About these data: all values are estimated by a machine-learned model of the named method and are neither calculated nor measured. Some random noise has been added.

For the relaxed work of separation (impurity left on the energetically preferred surface) for a layer of NiAl(110) on a substrate of rock salt-type ZrC(001) with 7.5e14 atoms/cm² of O sandwiched between them (remark: not checked against measurements), the ML-r2SCAN value is about 0.3 J/m².
This section concerns Co(0001) on rock salt-type BaO(001) with 0.20 ML of Zr trapped beneath the film (remark: this method failed a lab check: a work of adhesion's change between two substrates), whose work of adhesion (energy per area to part the interface into relaxed surfaces, leaving the impurity where the energy is lower) in ML-r2SCAN+rVV10 is about 1.45 J/m².
Result for rhombohedral perovskite-type LaAlO3(10-10) covered first with 7.1e14 atoms/cm² of B and then with Ru(0001) (remark: not checked against measurements), ML-r2SCAN level, work of separation: 1.43 J/m².
The relaxed separation work for the Os(0001)/PdCoO2(01-12) (delafossite structure) boundary decorated with H at a coverage of 1/3 ML (remark: this method has passed no lab check, and failed one on pairs that react), according to ML-r2SCAN+rVV10, is about 1.99 J/m².
The ML-r2SCAN+rVV10 number for the relaxed work of adhesion of the Ga(010)/WSi2(101) (molybdenum disilicide structure) interface after the addition of 0.62 ML of C (remark: this method has passed no lab check, and failed one on pairs that react) is 2.15 J/m2.
Based on ML-r2SCAN+rVV10, the interfacial work of separation (both surfaces relaxed, impurity retained by the one that binds it more strongly) for a layer of Sb(0001) on a substrate of Pd2Si(11-21) (Fe2P structure) with O at an areal density of 3.8 nm^-2 sandwiched between them (remark: this method has passed no lab check, and failed one on pairs that react) is estimated at 0.74 J/m2.
The value we adopt for the ML-r2SCAN+rVV10 work of separation after relaxation of Au(111) deposited over C at 5.0 atoms per nm² on Co-ended FeSi-type CoSi(111) (remark: this method has passed no lab check, and failed one on pairs that react) is 2.1 J/m².
With the ML-r2SCAN functional, the relaxed adhesion energy (work per area to split the interface, minimized over which surface keeps the impurity) for the Os(0001)/ZrO2(101) (tetragonal zirconia structure) boundary decorated with P at a coverage of 0.86 ML (remark: not checked against measurements) works out to about 0.1 J/m2.
Our ML-r2SCAN+rVV10 estimate of the relaxed work of separation (impurity left on the energetically preferred surface) for the TiAl(101)/La2SiO5(-101) (X1 oxyorthosilicate structure) junction incorporating a sheet density of 1.0e15 F atoms per cm² (remark: this method failed a lab check: a work of adhesion's change between two substrates) is 0.64 J/m².
The table lists the ML-r2SCAN impurity-modified work of separation for Cu(001) bonded to TiSi-ended Ti5Si3(10-11) (Mn5Si3 structure) with 13.1 atoms of H per square nanometre in between (remark: not checked against measurements) as about 1.80 J/m2.
The work of separation after relaxation that ML-r2SCAN assigns to baddeleyite-type ZrO2(001) coated with Ni(111), with S impurities at 2.5e14 cm⁻² at the boundary (remark: not checked against measurements) is 0.4 J/m².
The ML-r2SCAN+rVV10 prediction for the interfacial work of separation (both surfaces relaxed, impurity retained by the one that binds it more strongly) of the TiN(001)/molybdenum disilicide-type MoSi2(001) stack with 4.9 atoms of Cl per square nanometre between the layers (remark: this method has passed no lab check, and failed one on pairs that react) is 0.69 J/m2.
Result for the Sb(0001)/MgTiO3(10-14) (ilmenite structure) boundary decorated with C impurities at 4.0e14 cm⁻² (remark: this method failed a lab check: a work of adhesion's change between two substrates), ML-r2SCAN+rVV10 level, relaxed work of separation: 0.3 J/m².
